Surrogate-model predictions

formula & functional & remark & work of separation W_sep [J/m²] \\
\hline
Mo₂C(101) (Pbcn) on top of Ag(100) (Fm3̄m) & ML-r2SCAN+rVV10 & - & 2.65 \\
Pt(111) on ZnTiO3(10−14) (ilmenite structure) & ML-r2SCAN+rVV10 & this method failed a lab check: a work of adhesion's change between two substrates & 1.19 \\
NiCl₂(0001) (R3̄m) on top of KZnF₃(100) (Pm3̄m) & ML-r2SCAN+rVV10 & - & 0.36 \\
CaF₂(111) (Fm3̄m) on top of MgAl₂C₂(0001) (P3̄m1) & ML-r2SCAN+rVV10 & - & 0.6 \\
Cu₁₅Si₄(110) (I4̄3d) on top of Rb₂S(110) (Fm3̄m) & ML-r2SCAN+rVV10 & this method failed a lab check: work of separation & 0.92 \\
Pd₂B(010) (Pnnm) on top of PdHg(110) (P4/mmm) & ML-r2SCAN+rVV10 & - & 2.26 \\
F-43m ScPdSb(110) on I-42m Cu2CdSnTe4(101) & ML-r2SCAN+rVV10 & - & 1.44 \\
P4/mmm TiAl(110) on Fm-3m CdF2(110) & ML-r2SCAN+rVV10 & this method failed a lab check: work of separation & 1.8 \\
GaAs(100) (F4̄3m) on top of Co₃O₄(100) (Fd3̄m) & ML-r2SCAN+rVV10 & - & 2.36 \\
P63/mmc V2GaC(0001) on P-3m1 Ni2In3(10-10) & ML-r2SCAN+rVV10 & - & 3.85 \\
Au(110) (Fm3̄m) on top of V₃S(110) (I4̄2m) & ML-r2SCAN+rVV10 & - & 2.57 \\
Pd(001) in contact with fluorite-type CdF₂(110) & ML-r2SCAN+rVV10 & this method failed a lab check: a work of adhesion's change between two substrates & 1.19 \\
I4/mmm NbPd3(001) on F-43m AlAs(110) & ML-r2SCAN+rVV10 & this method failed a lab check: work of separation & 2.57 \\
P63/mcm Hf5Ge3(10-10) on P-62m CaP(10-10) & ML-r2SCAN+rVV10 & this method failed a lab check: work of separation & 3.2 \\
RbBr(110) (Fm3̄m) on top of KZnF₃(100) (Pm3̄m) & ML-r2SCAN+rVV10 & - & 0.52 \\
Fm-3m YP(100) on I-42d ZnSnAs2(110) & ML-r2SCAN+rVV10 & this method failed a lab check: work of separation & 0.89 \\
Al(110) (Fm3̄m) on top of TiO₂(100) (P4₂/mnm) & ML-r2SCAN+rVV10 & this method failed a lab check: work of separation & 1.16 \\
I-4 Ni3P(110) on P-3m1 Sb2Te(0001) & ML-r2SCAN+rVV10 & - & 1.18 \\
Fm-3m Rh(100) on C2/m Ni3Sn4(001) & ML-r2SCAN+rVV10 & - & 3.78 \\
ScB₂(0001) (P6/mmm) on top of Ta₂C(011̄1) (P3̄m1) & ML-r2SCAN+rVV10 & - & 5.31 \\
NdZn(111) (Pm3̄m) on top of ScGe(111) (Cmcm) & ML-r2SCAN+rVV10 & - & 2.05 \\
InGaP₂(112) (P4̄m2) [zincblende (110)] on top of PbTiO₃(110) (Pm3̄m) & ML-r2SCAN+rVV10 & - & 1.37 \\
KDyS₂(101̄4) (R3̄m) on top of Ag₂BaS₂(101̄1) (P3̄m1) & ML-r2SCAN+rVV10 & - & 0.71 \\
Zr₃Te(101) (I4̄) on top of YGa₂(101̄1) (P6/mmm) & ML-r2SCAN+rVV10 & - & 2.29 \\
P-6m2 NbN(10-11) on Fd-3m Si(100) & ML-r2SCAN+rVV10 & this method failed a lab check: work of separation & 2.72 \\
Cu(111) (Fm3̄m) on top of NbGe₂(101̄0) (P6₂22) & ML-r2SCAN+rVV10 & - & 2.61 \\
I4/mcm Ni2B(110) on F-43m ZnTe(110) & ML-r2SCAN+rVV10 & this method failed a lab check: work of separation & 2.04 \\
Y(0001) in contact with rhombohedral perovskite-type LaAlO₃(112̄0) & ML-r2SCAN+rVV10 & this method failed a lab check: a work of adhesion's change between two substrates & 2.33 \\
Cr(110) on TiO2-ended SrTiO3(001) (cubic perovskite structure) & ML-r2SCAN+rVV10 & this method failed a lab check: a work of adhesion's change between two substrates & 2.2 \\
K(111) (Im3̄m) on top of YGa₂(0001) (P6/mmm) & ML-r2SCAN+rVV10 & - & 1.34 \\
Cr(110) (Im3̄m) on top of GdAlO₃(001) (Pnma) & ML-r2SCAN+rVV10 & this method failed a lab check: work of separation & 2.13 \\
Ra(110) (Im3̄m) on top of Tc(0001) (P6₃/mmc) & ML-r2SCAN+rVV10 & - & 2.07 \\